Surrogate-model predictions.

Within ML-r²SCAN with HSE06 band edges, 4H-SiC(0001) contacted by Yb3Si5 (remark: this method failed a lab check) is found to have a ΦBn of 1.22 eV.
Within ML-r2SCAN, Al3Cu2PS5Zn in P-4 is found to have an average LTC at 300 K excluding isotope scattering, from r2SCAN Boltzmann transport calculations of 8.2 W m-1 K-1.
Within ML-r²SCAN+rVV10, Br6K3NaTl2 in P21 is found to have a hole effective mass of 2.17 mₑ.
Within ML-r²SCAN+rVV10 with HSE06 band edges, P42/n Hf3Ge(100) on P63mc AlN(0001)A, fit 3 (remark: this method failed a lab check) is found to have a ΦBn of 2.52 eV.
Within ML-r2SCAN, amorphous silicon calcium boron oxynitride (Ca/(Si+Ca+B) = 0.08, B/(Si+Ca+B) = 0.06, N/(N+O) = 0.41) (remark: a learned potential made the glass) is found to have a total dielectric constant (electronic + ionic) of 6.39.
Within ML-r²SCAN with hybrid band edges, amorphous La0.8Al0.2Te1.09N0.27 on GaN (remark: a learned potential made the glass; this method failed a lab check) is found to have a conduction band discontinuity (barrier for electrons) of 0.92 eV.
Au4GaLa3Pd13 in Fm-3m was studied in ML-r2SCAN, where its compression modulus equals 135 GPa.
Within ML-r2SCAN, the (100) face of BaMg3O6Sr2 in P-1 is found to have a surface energy σ of 0.82 J/m2.
Ag2Co2HfZr7 in I4 was studied in ML-r2SCAN, where its compression modulus equals 109 GPa.
Within ML-r²SCAN+rVV10 with HSE06 band edges, Fm-3m K2O(111) on Fd-3m Si(100), fit 2 is found to have a ΔEv (K2O relative to Si) of -0.34 eV.
The (110) face of ordered K0.6Na0.4I4 in P42/mnm was studied in ML-r²SCAN+rVV10, where its surface energy σ equals 0.17 J/m2.
amorphous silicon magnesium oxynitride (Mg/(Si+Mg) = 0.26, N/(N+O) = 0.29) was studied in ML-r2SCAN (remark: a learned potential made the glass), where its predicted gap with tail states equals 3.51 eV.